Values estimated by a neural network for known or invented materials (not first-principles results).

When Mg24PN15 (space group C2) is calculated with ML-r2SCAN (remark: without LO-TO splitting), the top optical phonon is 652 cm⁻¹.
When HgCdSeS (space group P21) is calculated with ML-r2SCAN+rVV10 (remark: without LO-TO splitting), the top optical phonon is 282 cm⁻¹.
We ran ML-r2SCAN0 on N2O3 (space group P212121) (remark: without LO-TO splitting) and found that its top optical phonon is 1992 cm⁻¹.
We ran ML-r2SCAN on CdGaAlS4 (space group Pca21) (remark: without LO-TO splitting) and found that its top optical phonon is 464 cm⁻¹.
When NaCu3SF11 (space group P1) is calculated with ML-r2SCAN (remark: without LO-TO splitting), the top optical phonon is 728 cm⁻¹.
We ran ML-r2SCAN+rVV10 on ZrMo8O26 (space group P-1) (remark: without LO-TO splitting) and found that its top optical phonon is 1040 cm⁻¹.
When La9Al2BiO18 (space group P-1) is calculated with ML-r2SCAN+rVV10 (remark: without LO-TO splitting), the top optical phonon is 752 cm⁻¹.
When BiCO3 (space group R3m) is calculated with ML-r2SCAN (remark: without LO-TO splitting), the top optical phonon is 1431 cm⁻¹.
We ran ML-r2SCAN+rVV10 on In2Te5 (space group Cmc21) (remark: without LO-TO splitting) and found that its top optical phonon is 201 cm⁻¹.
We ran ML-r2SCAN+U on TaNiO(FeO4) (space group P-1) (remark: without LO-TO splitting) and found that its top optical phonon is 841 cm⁻¹.
We ran ML-r2SCAN0 on ScAl7Ni2O14 (space group Fd-3m) (remark: without LO-TO splitting) and found that its top optical phonon is 844 cm⁻¹.
When Ru2HfGa (space group Fm-3m) is calculated with ML-r2SCAN (remark: without LO-TO splitting), the top optical phonon is 209 cm⁻¹.
When Cs2K8Al10HfGe9O40 (space group P1) is calculated with ML-HSE06 (remark: without LO-TO splitting), the top optical phonon is 1003 cm⁻¹.
We ran ML-r2SCAN on GdMoO4F (space group P21/c) (remark: without LO-TO splitting) and found that its top optical phonon is 969 cm⁻¹.
When Mn2Ge4O7 (space group P42/mnm) is calculated with ML-r2SCAN (remark: without LO-TO splitting), the top optical phonon is 741 cm⁻¹.
We ran ML-HSE06 on Cu3Mg2AsO6 (space group C2/m) (remark: without LO-TO splitting) and found that its top optical phonon is 756 cm⁻¹.